Machine-learning estimates for possibly hypothetical materials (not simulated directly)

| crystal | space group | case | functional | E_vac − E_VBM [eV] |
|---|---|---|---|---|
| HgAl2S4 | Fd-3m | (311) surface | ML-r2SCAN+rVV10 | 6.00 |
| triclinic C22H40N10O8(01-1) slab | P-1, #2 | - | ML-r2SCAN+rVV10 | 5.49 |
| hexagonal Ba3SbN(10-10) slab | P6_3/mmc, #194 | - | ML-DFT (r2SCAN) | 3.22 |
| triclinic Na2Si4S9(010) slab | P-1, #2 | - | ML-DFT (r2SCAN) | 5.97 |